Output of a DFT surrogate for real and hypothetical materials (not calculations).

Q: What does ML-r²SCAN+rVV10 with HSE06 band edges give for Pnma Ca2GeO4(010) on Cmc21 BaMgF4(010)?
A: The band offset VBM(film) − VBM(substrate) is 3.07 eV.

Task: estimate the ML-r²SCAN+U and HSE06 result for Y₅Tc₂O₁₂ (space group Pmn2₁).
Answer: high-frequency dielectric constant 4.84

Task: estimate the ML-r2SCAN result for the (02-21) surface of NiIn4C2 (space group P-3).
Answer: vacuum work function 3.98 eV

Q: What does ML-r²SCAN with HSE06 band edges give for a Mo₂N/InGaAs₂(001) Schottky contact (remark: this method failed a lab check)?
A: The n-type Schottky barrier height is -0.10 eV.

Q: What does ML-r²SCANh give for YHfTaO₆ (space group P312)?
A: The total (electronic + ionic) dielectric constant is 22.0.

Q: What does ML-r²SCAN+U give for ZnV2O6 (space group C2/m)?
A: The predicted band gap is 2.69 eV.

Q: What does ML-r²SCAN+rVV10 give for ML HfS₂ in contact with Al(100)?
A: The work per unit area to rigidly separate the interface is 0.39 J/m^2.

Task: estimate the ML-r²SCAN+rVV10 result for Rb3AuCl2 (space group I4/mmm).
Answer: hole effective mass m_h* 1.36 m_e

Q: What does ML-r²SCAN with HSE06's shift give for amorphous Zn₂₂Hf₉.₃Si₉.₃O₅₉.₃ (remark: a learned potential made the glass; this method failed a lab check)?
A: The predicted Tauc gap energy E_T is 4.16 eV.

Q: What does ML-r²SCAN+rVV10 with HSE06 band edges give for P63/mmc Ti2AlN(0001) on P-6m2 InSe(0001) (remark: this method failed a lab check)?
A: The n-type Schottky barrier height is 0.69 eV.

Task: estimate the ML-r²SCAN+rVV10 result for Fm-3m NaCl(100) on R-3m RbLuO2(0001) (remark: this method failed a lab check).
Answer: work per unit area to separate the interface into two free surfaces 0.12 J/m^2

Q: What does ML-r2SCAN give for CdFe2Te4 (space group I-42m)?
A: The electron band mass is 2.20 m_e.

Q: What does ML-HSE06 give for NaPb2BiSe4 (space group P2/m)?
A: The predicted band gap is 0.70 eV.

Task: estimate the ML-r²SCAN+rVV10 result for amorphous Ir66Bi18Nb16 oxide (remark: a learned potential made the glass).
Answer: formation energy per atom -1.61 eV/atom

Q: What does ML-HSE06 give for Sr6Ti9Zn12Ni3Ir2 (space group Pm)?
A: The predicted band gap is 0.00 eV.

Task: estimate the ML-r²SCAN+rVV10 with HSE06 band edges result for ML BiOI in contact with Ti(112̄0) (remark: this method failed a lab check).
Answer: n-type Schottky barrier height -0.70 eV

Q: What does ML-r²SCAN+rVV10 give for a (0 1 0)-oriented surface of CsCdBr₃ (space group P2₁) (from the bulk band edges)?
A: The valence band maximum below the vacuum level is 6.83 eV.

Task: estimate the ML-r²SCAN+rVV10 with HSE06 band edges result for a Mg_In center in ordered In₀.₈₇₅Al₀.₁₂₅As (space group F4̄3m) (at the allowed chemical potentials that minimize its formation energy) (remark: further charges may be stable).
Answer: E_form (E_F at midgap) 0.47 eV

Q: What does ML-r2SCAN give for a (1 0 9)-oriented surface of Sr₃Cr₁₀SiPd (space group I4/mmm)?
A: The vacuum work function is 3.24 eV.

Q: What does ML-r²SCAN+rVV10 give for Hg₂₄Cd₇MnSe₃₂ (space group Cm)?
A: The predicted band gap is 0.00 eV.

Q: What does ML-r2SCAN give for amorphous phosphorus-selenium (72 at.% P and 28 at.% Se) (remark: a learned potential made the glass)?
A: The static dielectric constant is 9.5.

Task: estimate the ML-r2SCAN result for amorphous In40Sn30Mg30 oxide (remark: a learned potential made the glass).
Answer: static dielectric constant 14.4

Q: What does ML-r²SCAN with hybrid band edges give for the a-HfO₁.₂₂N₀.₅₂/GaN interface (remark: a learned potential made the glass; this method failed a lab check)?
A: The electron injection barrier is 1.09 eV.

Task: estimate the ML-r2SCAN result for a dilute solid solution of silicon in Au (space group Fm3̄m).
Answer: solution energy referenced to the solute's elemental chemical potential 0.98 eV